Neural-network predictions (not simulated directly)

ScAl3GaN5 (C2/m)
functional: ML-r2SCAN
E_form: -1.4 eV per atom